compound  space group  case  functional  remark  trap level Et − Ev (-/0) [eV]
barium magnesium phosphide (BaMg2P2)  P-3m1, #164  point defect Ni_Mg  ML-HSE06  further charges may be stable  1.13
lithium dysprosium arsenide (Li3DyAs2)  P-3m1, #164  point defect v_Dy  ML-r2SCAN with HSE06 band edges  further charges may be stable; 4f levels left out  0.00